# ML estimates for known or invented materials

V$_{3}$Ru (Pm-3n, no. 223) / ML-r²SCAN / bulk elastic modulus 243 GPa
GdTa$_{4}$C$_{4}$ (C2/m, no. 12) / ML-r²SCAN / bulk elastic modulus 231 GPa
Ca$_{2}$LuMoO$_{6}$ (P2$_{1}$, no. 4) / ML-r²SCAN+U / bulk elastic modulus 151 GPa
Ga$_{2}$AlP$_{3}$ (P2$_{1}$, no. 4) / ML-r²SCAN+rVV10 / bulk elastic modulus 91 GPa